Machine-learning estimates, not calculations

At the estimated r²SCAN level, interstitial arsenic diffusion in BeO in P6_3mc (wurtzite, charge state -1) shows a migration barrier of 1.23 eV.
At the ML-r²SCAN level, Hf migration by the vacancy mechanism in BAs in F-43m (zinc-blende, on B's site, paired with a vacancy of B, charge 0) shows a migration barrier of 3.99 eV.
At the surrogate r²SCAN level, germanium-vacancy-assisted migration of germanium-site vanadium in Ge in Fd-3m (diamond-cubic, charge state -2) shows a migration barrier of 1.14 eV.
According to ML-estimated HSE06, interstitial iron diffusion in Al2O3 in R-3c (corundum, charge state +4) has a migration barrier of 4.1 eV.
According to estimated r²SCAN, Ru migration by the interstitial mechanism in ZnS in F-43m (zinc-blende, charge +4) has a migration barrier of 1.6 eV.
At the ML-estimated HSE06 level, I migration by the interstitial mechanism in Si2N2O in Cmc21 (orthorhombic, charge +3) shows a migration barrier of 1.34 eV.
At the ML-predicted r²SCAN level, interstitial tungsten diffusion in HfSiO4 in I4_1/amd (zircon-type, charge state +3) shows a migration barrier of 1.06 eV.
At the ML-predicted r²SCAN level, Ga migration by the interstitial mechanism in LiTaO3 in R3c (rhombohedral, charge +1) shows a migration barrier of 1.07 eV.
According to surrogate r²SCAN, C migration by the interstitial mechanism in Y3Al5O12 in Ia-3d (garnet, charge +4) has a migration barrier of 1.48 eV.
At the surrogate r²SCAN level, interstitial nitrogen diffusion in CaF2 in Fm-3m (fluorite-type, charge state +3) shows a migration barrier of 0.85 eV.
At the ML-estimated r²SCAN level, zinc-vacancy-assisted migration of zinc-site molybdenum in ZnTe in F-43m (zinc-blende, charge state -2) shows a migration barrier of 1.48 eV.
According to ML-predicted r²SCAN, Fe migration by the interstitial mechanism in TiO2 in P42/mnm (rutile, charge +2) has a migration barrier of 1.62 eV.